At the ML-r²SCAN level, the copper nickel telluride Cu3Ni2Te13 (P6/mmm, #191) shows a wavelength (dip in reflectance) of 488 nm.